Estimates, from a fitted model

# ML-estimated bulk modulus [gigapascals]; ML-estimated heat of formation [eV/atom]; ML-estimated Vickers hardness H_V [GPa]; ML-estimated room-temperature thermal conductivity [W/(m K)]; ML-estimated linear thermal expansion coefficient [×10⁻⁶ K⁻¹]
Rb3TeAsF8 = 20, -2.5, 1.29, 0.67, 34.2
platinum hydride = 210, 0.09, 3.71, 45.2, 11.7
NaAl(GeO3)2 = 120, -2.4, 10.8, 5.4, 7.8
NiCe6Se2 = 45, -1.0, 2.17, 1.34, 13.9
Y2Cr4Te2Mo2O19 = 73, -2.3, 6.5, 1.63, 7.9
Ir0.21Ru0.79 = 320, -0.02, 3.78, 85, 6.5
V2La2O7 = 140, -3.2, 8.8, 1.81, 12.1
Mn0.539Nb2.92Ta0.08Te4 = 64, -0.52, 2.91, 1.65, 12.1